Approximate values: calculated results with some random noise added.

For B on the Si site paired with an O-site vacancy in α-quartz silicon(IV) oxide (P3$_{2}$21), we find the approximate hybrid DFT (HSE06) binding energy for neutral defects (> 0 is attractive) to be about 2.52 eV.
Here the binding energy for neutral defects (> 0 is attractive) for a W-site vacancy paired with the H interstitial in 2H-tungsten(IV) selenide (P6$_{3}$/mmc) is given by approximate hybrid DFT (HSE06) as 1.60 eV.
Density functional theory with approximate hybrid DFT (HSE06) puts the binding energy for neutral defects (> 0 is attractive) for Mg on Ga's site next to Se on As's site in zinc-blende GaAs (F-43m) at about 1.7 eV.
Checked the approximate hybrid DFT (HSE06) binding energy for neutral defects (> 0 is attractive) for Al on Zn's site next to Al on Zn's site in zinc-blende ZnSe (F-43m) and got about -0.41 eV.
Note that the approximate hybrid DFT (HSE06) binding energy for neutral defects (> 0 is attractive) for Mg on Al's site next to a vacancy of Al in rhombohedral LaAlO3 (R-3c) (remark: the host may rearrange around Mg_Al–v_Al(0)) is 2.0 eV.
The approximate hybrid DFT (HSE06) result for the binding energy for neutral defects (> 0 is attractive) of B on C's site next to B on Si's site in 4H-SiC (P63mc) is 1.81 eV.
The entry for a vacancy of O next to a vacancy of O in cubic Sc2O3 (Ia-3) records the approximate hybrid DFT (HSE06) binding energy for neutral defects (> 0 is attractive) as about 0.2 eV.
Modelling As on the Si site paired with the O interstitial in zinc-blende SiGe (F-43m, ordered arrangement of the alloy atoms) (remark: As_Si–O_i(+1) can rearrange into a lower defect) with approximate hybrid DFT (HSE06), one finds that the binding energy for neutral defects (> 0 is attractive) is about -0.44 eV.
For B on the Be site paired with Li on the Be site in bromellite (beryllium monoxide), we find the approximate hybrid DFT (HSE06) binding energy for neutral defects (> 0 is attractive) to be about 7.96 eV.
The table lists the approximate hybrid DFT (HSE06) binding energy for neutral defects (> 0 is attractive) for S on Ge's site next to Sb on Ge's site in diamond-cubic Ge (Fd-3m) as 1.03 eV.
For the binding energy for neutral defects (> 0 is attractive) of C on the S site paired with a Mo-site vacancy in 2H-moly disulfide (remark: C_S–v_Mo can rearrange into a lower defect), approximate hybrid DFT (HSE06) yields 2.24 eV.
For the binding energy for neutral defects (> 0 is attractive) of Ca on the Al site paired with Zr on the Al site in corundum (aluminum(III) oxide), approximate hybrid DFT (HSE06) yields 5.78 eV.
